Y(0001) on SnO2(100) (rutile structure)
functional: ML-r2SCAN+rVV10
remark: this method failed a lab check
work of separation: 4.8 J/m²

CdZnS₂ (P2₁/c)
functional: ML-r²SCAN
remark: without LO-TO splitting
highest zone-center phonon: 326 cm⁻¹

Li₄Zn₃Ge₂N₆ (C2/m)
functional: ML-r2SCAN, quasi-harmonic to first order
mean linear thermal expansion at 300 K by r2SCAN: 12 10⁻⁶/K

tetragonal MgSb₂O₆(001) covered by cubic SrTl(100)
functional: ML-r2SCAN+rVV10 with HSE06 band edges
remark: this method failed a lab check
electron barrier: 0.0 eV